Note: every value here is a machine-learned estimate of the named method's result; none was calculated or measured. Some random noise has been added.

System: the amorphous Al0.6Si0.4O1.7/Si(001) interface with the S_Si substitutional defect (remark: an idealized interface; a learned potential made the glass); functional: ML-predicted r2SCAN; segregation energy (minimum dopant energy over interface sites minus its energy within the semiconductor): about -1.5 eV.
For the interface segregation energy (lowest-energy interface site minus semiconductor bulk site) of Al occupying one Si site at the plane of contact between NbB (relaxed from COD 1511254) and Si(001) (remark: an idealized interface), ML-predicted r2SCAN yields -1.3 eV.
Property: interfacial segregation energy; system: Sb (arsenic type) on Si(111) with S at an interstitial site at the interface (remark: an idealized interface); ML-predicted r2SCAN value: about -2.6 eV.
In this work, the interface segregation energy (referenced to the dopant inside the semiconductor, negative if the best interface site attracts it) for Te substituting for Si at the plane of contact between Ta2C and Si(001) (remark: an idealized interface) at the ML-predicted r2SCAN level is -1.6 eV.
Going by ML-predicted r2SCAN, the interface segregation energy (lowest-energy interface site minus semiconductor bulk site) for an interstitial N atom at the boundary between Si(110) and a film of NiGe (remark: an idealized interface) should be about -1.87 eV.
With ML-predicted r2SCAN, the interfacial dopant segregation energy for a single Mn interstitial at the interface between Zr2Si and SiGe(110) (remark: an idealized interface) is -2.0 eV.
Here the segregation energy (negative when the best interface site is more stable than a site inside the semiconductor) for Be on a host lattice site at the interface that Si(111) forms with Cr (remark: an idealized interface) is given by ML-predicted r2SCAN as -2.1 eV.
The ML-predicted r2SCAN value of the dopant segregation energy (best interface site relative to the semiconductor interior, negative if the interface is preferred) for an interstitial Zr atom in the interfacial region of WSi2 (MoSi2 type)/Si(001) (remark: an idealized interface) is about -2.44 eV.
